None of the values below was calculated or measured; each is a machine-learned estimate of what the named method would yield. Some random noise has been added.

The value we adopt for the ML-HSE06 neutral complex binding energy of vanadium occupying one Si site with a single Ru interstitial as its nearest neighbour in silicon is about 1.78 eV.
[ML-HSE06] The pair binding energy (neutral charge states, negative if unbound) for the 1NN complex of one As atom in place of a host Si atom with substitutional Li on the Si site in SiGe, ordered as zinc blende (the real alloy is random) is about 1.1 eV.
The ML-HSE06 result for the neutral-pair binding energy of the nearest-neighbour configuration of Fe on a host lattice site and Pt at an interstitial site in Ge (Fd-3m) is 1.6 eV.
The ML-HSE06 defect-pair binding energy for the nearest-neighbour pair of Zr on the Si sublattice and As on a host lattice site in Si (Fd-3m) (remark: all defects neutral) is about 1.0 eV.
For substitutional Ni on the Ge site directly beside a single O interstitial in SiGe, ordered as zinc blende (the real alloy is random), ML-HSE06 gives the pair binding strength (energy by which the neutral pair lies below its separate neutral constituents) as 0.28 eV.
The pair dissociation energy (energy needed to split the neutral pair into isolated neutral defects) for a single Ba atom replacing Ge in the first coordination shell of Ni on a host lattice site in Ge (Fd-3m), according to ML-HSE06, is about 1.6 eV.
The pair stabilization energy (energy saved by combining two neutral defects into a neutral complex) for an interstitial B atom in the first coordination shell of one Cu atom in place of a host Si atom in SiGe, ordered as zinc blende (the real alloy is random), according to ML-HSE06, is 2.6 eV.
Within the ML-HSE06 approximation, the defect-defect binding energy for Mn on the Si sublattice directly beside W substituting for Si in silicon (remark: all defects neutral) takes the value 1.8 eV.
Result for the H-on-Si substitution in the first coordination shell of one N atom in an interstitial position in SiGe (F-43m), ML-HSE06 level, complex binding energy (sum of the two neutral formation energies minus that of the neutral pair): about 2.6 eV.
[ML-HSE06] The binding energy (separated minus paired, all defects neutral) for germanium containing the Al_i defect and one Pt atom in place of a host Ge atom as nearest neighbours is 1.9 eV.
